- MgO18Sr6W4 (P3): ML-r2SCAN+U and HSE06 static dielectric constant ε0 21.7
- As12Be8Sb4Si7Zr (P1): ML-r2SCANh predicted band gap 1.20 eV